## Ba2NbO3N (Immm), (010) surface
ML-r²SCAN+rVV10 results
surface energy: 0.77 J/m2